Estimates from a network trained on simulations for possibly hypothetical materials (not simulated directly):

formula; symmetry; functional; remark; top zone-centre optical mode [cm^-1]
monoclinic Sr5Si2N6; C2/c; ML-DFT (r2SCAN); without LO-TO splitting; 857
Cu2InAsS4; I-42m; ML-DFT (r2SCAN); without LO-TO splitting; 330
triclinic CaLa2BeGeO7; P1; ML-DFT (r2SCAN); without LO-TO splitting; 822
tetragonal SrCdF4; I41/a; ML-r2SCAN+U; without LO-TO splitting; 395
monoclinic Sr3Ga2S6; C2/c; ML-r2SCANh; without LO-TO splitting; 402
WMoS8; Pc; ML-r2SCAN+rVV10; without LO-TO splitting; 549
triclinic CuPb(NH3)2(OH)6; P-1; ML-r2SCAN+rVV10; without LO-TO splitting; 3775
orthorhombic SnPO3Na; Fmm2; ML-r2SCAN+rVV10; without LO-TO splitting; 1094
triclinic Ba6Sr4V6O25; P1; ML-DFT (r2SCAN); without LO-TO splitting; 902
KCoO2; P63/mmc; ML-r2SCAN+U; without LO-TO splitting; 630
monoclinic Na2Sc2TiO6; C2/m; ML-r2SCANh; without LO-TO splitting; 642
CaGe3O7; R3; ML-r2SCANh; without LO-TO splitting; 886